Rough figures, taken from calculations and perturbed at random

3C-SiC (space group F-43m), H–B complex (H_i–B_C)
functional: approximate HSE06
binding energy (positive if they attract) (B_C(0) + H_i(+1) → B_C–H_i(+1)): 0.89 eV

monoclinic HfO2 (space group P21/c), Al on Hf's site next to interstitial Cu
functional: approximate HSE06
binding energy (positive if they attract) (Al_Hf(-1) + Cu_i(-1) → Al_Hf–Cu_i(-2)): 0.66 eV